Ca₃Y₅S₈ (R-3m, no. 166) was studied in ML-GGA-PBEsol, where its bulk modulus equals 86 GPa.